Estimated by a model fitted to DFT

- monoclinic ZrO2, interstitial Ti atoms [0]: estimated HSE06 migration energy 2.5 eV
- MoS2 (P63/mmc), W on interstitial sites carrying total charge +3, bulk 2H: ML-estimated r2SCAN migration barrier 1.53 eV
- TaN (P-6m2), vacancy-mediated lithium diffusion, WC-type, on Ta's site, paired with a vacancy of Ta: ML-predicted r2SCAN energy barrier for diffusion (excluding formation) 2.8 eV
- zinc-blende ZnSe, interstitial Pt atoms in charge state +2: surrogate HSE06 migration barrier 0.83 eV
- 3C-SiC, interstitial Zn atom [0]: estimated r2SCAN activation energy for migration 1.48 eV
- AlN (P63mc), Ag migration by the interstitial mechanism, wurtzite, charge +2: ML-predicted r2SCAN long-range migration barrier 1.11 eV
- InGaZnO4 (P2/m), interstitial H diffusion, ordered crystalline, charge -1: ML-predicted r2SCAN kinetic barrier to long-range diffusion 0.89 eV
- TiO2 (P42/mnm), interstitial F diffusion, rutile, charge -1: ML-r2SCAN long-range migration barrier 0.36 eV
- CdTe (F-43m), Pt migration by the interstitial mechanism, zinc-blende, charge 0: surrogate r2SCAN kinetic barrier to long-range diffusion 0.67 eV
- zinc-blende ZnS, -1 state of substitutional La on the Zn sublattice diffusing with a Zn vacancy: surrogate HSE06 migration barrier 1.77 eV
- zinc-blende GaSb, Ti interstitial in charge state +2: ML-predicted r2SCAN migration barrier 1.23 eV
- Ag (Fm-3m), substitutional Sc on the Ag sublattice diffusing with a Ag vacancy, fcc: ML-estimated r2SCAN activation energy for migration 0.69 eV
- MgO (Fm-3m), Ge migration by the interstitial mechanism, rock-salt, charge +4: estimated HSE06 migration barrier 2.49 eV
- In0.5Ga0.5As, with In and Ga in alternate (001) planes (the real alloy is mostly random), Nb in interstitial configuration [+1]: estimated r2SCAN migration barrier 0.98 eV
- AlAs (F-43m), migration of interstitial Au, zinc-blende, charge +1: ML-estimated HSE06 long-range migration barrier 0.41 eV
- SiO2, -1 state of Ga atom at an interstitial site, α-quartz: estimated r2SCAN long-range migration barrier 0.78 eV
- hafnon, HfSiO4, Se_O with a neighbouring V_O, q = 0: ML-predicted r2SCAN kinetic barrier to long-range diffusion 4.26 eV
- ZnO (P63mc), As interstitial, q = +1, wurtzite: ML-estimated r2SCAN rate-limiting migration barrier 0.79 eV
- WS2, +2 state of mobile interstitial Zr, bulk 2H: ML-r2SCAN migration enthalpy 1.59 eV
- ZnTe (F-43m), Ti_Zn + V_Zn complex in charge state 0, zinc-blende: estimated HSE06 migration energy 1.56 eV
- monoclinic HfO2, N interstitial with charge -3: ML-estimated HSE06 activation energy for migration 2.31 eV
- Si, As interstitial in the 0 charge state, diamond-cubic: ML-estimated HSE06 migration barrier 0.3 eV
- GeO2 (P42/mnm), migration of interstitial Mn, rutile, charge +1: ML-r2SCAN migration barrier 0.7 eV
- cubic BN, interstitial Ge atoms, q = +1: ML-predicted r2SCAN hopping barrier for long-range diffusion 2.27 eV
- LaAlO3 (R-3c, rhombohedral), interstitial vanadium diffusion, rhombohedral, 2+ charge state: ML-r2SCAN migration barrier 2.12 eV
- rhombohedral LiTaO3, La interstitial [+3]: ML-predicted r2SCAN activation energy for migration 2.78 eV
- YOF (R-3m), interstitial Sb diffusion, rhombohedral, charge -1: ML-predicted r2SCAN energy barrier for diffusion (excluding formation) 1.14 eV
- C, interstitial Ti with charge +1, diamond-cubic: ML-predicted r2SCAN migration barrier 2.38 eV
- β-Ga2O3, interstitially diffusing N with charge -1: surrogate r2SCAN rate-limiting migration barrier 1.55 eV
- bcc Ta, Lu_Ta bound to a nearest-neighbour Ta vacancy: ML-predicted r2SCAN migration barrier 1.05 eV
- orthorhombic YF3, mobile interstitial Hf carrying total charge 0: estimated r2SCAN rate-limiting migration barrier 1.25 eV
- GaN (P63mc), Fe in interstitial configuration in charge state +3, wurtzite: ML-predicted HSE06 energy barrier for diffusion (excluding formation) 1.57 eV